Surrogate-model predictions

{"formula": "Bi4Se3(0001)/Ta3N5(001)", "xc": "ML-r2SCAN+rVV10", "remark": "this method failed a lab check: work of separation", "W_sep [J/m2]": 0.68}
{"formula": "Al3Sc(111) coating on ruthenium diboride-structured OsB2(110)", "xc": "ML-r2SCAN+rVV10", "remark": "this method has passed no lab check, and failed one on pairs that react", "W_sep [J/m2]": 3.28}
{"formula": "Pd(111) on Nb-ended Nb2AlC(0001) (211 MAX structure)", "xc": "ML-r2SCAN+rVV10", "remark": "this method has passed no lab check, and failed one on pairs that react", "W_sep [J/m2]": 5.46}
{"formula": "Ta(100)/TaSe3(10-1)", "xc": "ML-r2SCAN+rVV10", "W_sep [J/m2]": 2.62}
{"formula": "Er(0001)/HoTl(100)", "xc": "ML-r2SCAN+rVV10", "W_sep [J/m2]": 2.64}
{"formula": "PmPo(100)/Cu(110)", "xc": "ML-r2SCAN+rVV10", "W_sep [J/m2]": 1.87}
{"formula": "hexagonal C(0001)/Ti3Se4(10-10)", "xc": "ML-r2SCAN+rVV10", "W_sep [J/m2]": 0.85}
{"formula": "Pm-3n W(110) on P63/mmc Ho(10-11)", "xc": "ML-r2SCAN+rVV10", "W_sep [J/m2]": 3.9}
{"formula": "P63/mmc Co(10-10) on Fm-3m LiH(100)", "xc": "ML-r2SCAN+rVV10", "remark": "this method failed a lab check: work of separation", "W_sep [J/m2]": 1.29}
{"formula": "Cr(110)/NdAlO3(10-14)", "xc": "ML-r2SCAN+rVV10", "remark": "this method failed a lab check: work of separation", "W_sep [J/m2]": 2.15}
{"formula": "Fe4N(100)/KH(110)", "xc": "ML-r2SCAN+rVV10", "remark": "this method failed a lab check: work of separation", "W_sep [J/m2]": 1.05}
{"formula": "HgIn(01-12)/YRh2(100)", "xc": "ML-r2SCAN+rVV10", "W_sep [J/m2]": 2.68}